Estimated by a model fitted to DFT

{"formula": "P63/mmc RhTe(10-10) on P6/mmm YSi2(11-20)", "xc": "ML-r2SCAN+rVV10", "W_sep [J m⁻²]": 1.32}
{"formula": "P21/c MoO2(010) on Pm-3m SrTiO3(100)", "xc": "ML-r2SCAN+rVV10", "remark": "this method failed a lab check: work of separation", "W_sep [J m⁻²]": 1.17}
{"formula": "AlF3 (0001) [R-3c] deposited on Te2O5 (100) [P2_1]", "xc": "ML-r2SCAN+rVV10", "W_sep [J m⁻²]": 1.46}
{"formula": "NiFe2O4 (100) [Imma] [spinel (110)] deposited on LaLuO3 (100) [Pnma]", "xc": "ML-r2SCAN+rVV10", "W_sep [J m⁻²]": 2.94}
{"formula": "ZrMo2 (111) [Fd-3m] deposited on CaI2 (0001) [P-3m1]", "xc": "ML-r2SCAN+rVV10", "remark": "this method failed a lab check: work of separation", "W_sep [J m⁻²]": 0.49}
{"formula": "HoHg (110) [Pm-3m] deposited on RuAs2 (101) [Pnnm]", "xc": "ML-r2SCAN+rVV10", "remark": "this method failed a lab check: work of separation", "W_sep [J m⁻²]": 2.61}
{"formula": "Nb2AlC (0001) [P6_3/mmc] deposited on LiO (0001) [P6_3/mmc]", "xc": "ML-r2SCAN+rVV10", "remark": "this method failed a lab check: work of separation", "W_sep [J m⁻²]": 9.42}
{"formula": "Ca4Al6O13 (100) [I-43m] deposited on SnO (001) [P4/nmm]", "xc": "ML-r2SCAN+rVV10", "W_sep [J m⁻²]": 0.31}
{"formula": "YPd3 (110) [Pm-3m] deposited on SrSnO3 (001) [Pnma]", "xc": "ML-r2SCAN+rVV10", "remark": "this method failed a lab check: work of separation", "W_sep [J m⁻²]": 2.4}
{"formula": "Ni2B (110) [I4/mcm] deposited on LiPb (01-12) [R-3m]", "xc": "ML-r2SCAN+rVV10", "W_sep [J m⁻²]": 2.44}
{"formula": "Nb3Sn (100) [Pm-3n] deposited on V2C (110) [Pbcn]", "xc": "ML-r2SCAN+rVV10", "W_sep [J m⁻²]": 4.33}
{"formula": "Pm-3n Mo3Ga(100) on R-3m RbSmS2(0001)", "xc": "ML-r2SCAN+rVV10", "remark": "this method failed a lab check: work of separation", "W_sep [J m⁻²]": 0.41}
{"formula": "NiB (110) [Cmcm] deposited on Ti3InN (100) [Pm-3m]", "xc": "ML-r2SCAN+rVV10", "W_sep [J m⁻²]": 4.3}
{"formula": "AgAlO2 (10-10) [P6_3/mmc] deposited on MgH2 (110) [P4_2/mnm]", "xc": "ML-r2SCAN+rVV10", "W_sep [J m⁻²]": 1.42}
{"formula": "P63/mmc Mg(10-11) on P-62m Pt2Ge(11-21)", "xc": "ML-r2SCAN+rVV10", "W_sep [J m⁻²]": 2.89}
{"formula": "Cmcm YGe(010) on P3121 Te(10-10)", "xc": "ML-r2SCAN+rVV10", "remark": "this method failed a lab check: work of separation", "W_sep [J m⁻²]": 1.6}
{"formula": "Pb (111) [Fm-3m] deposited on ScAl3 (100) [Pm-3m]", "xc": "ML-r2SCAN+rVV10", "W_sep [J m⁻²]": 1.48}
{"formula": "Mg (10-11) [P6_3/mmc] deposited on AgAlTe2 (110) [I-42d]", "xc": "ML-r2SCAN+rVV10", "remark": "this method failed a lab check: work of separation", "W_sep [J m⁻²]": 0.86}
{"formula": "VH2 (111) [Fm-3m] deposited on InF3 (01-12) [R-3c]", "xc": "ML-r2SCAN+rVV10", "remark": "this method failed a lab check: work of separation", "W_sep [J m⁻²]": 1.44}
{"formula": "Ta6S (001) [C2/c] deposited on Fe (111) [Im-3m]", "xc": "ML-r2SCAN+rVV10", "W_sep [J m⁻²]": 4.84}
{"formula": "Nb4AlC3 (0001) [P6_3/mmc] deposited on Ca2Ga2O5 (110) [Ima2]", "xc": "ML-r2SCAN+rVV10", "remark": "this method failed a lab check: work of separation", "W_sep [J m⁻²]": 1.81}
{"formula": "ZrN (100) [Fm-3m] deposited on Ag2BaSnSe4 (001) [I222]", "xc": "ML-r2SCAN+rVV10", "remark": "this method failed a lab check: work of separation", "W_sep [J m⁻²]": 1.17}
{"formula": "Co2FeSi (100) [Fm-3m] deposited on Cr2AlC (0001) [P6_3/mmc]", "xc": "ML-r2SCAN+rVV10", "W_sep [J m⁻²]": 5.25}
{"formula": "Ti-terminated Ti2GaC (0001) (211 MAX structure)–Pt3Sn (111) interface", "xc": "ML-r2SCAN+rVV10", "remark": "this method has passed no lab check, and failed one on pairs that react", "W_sep [J m⁻²]": 4.96}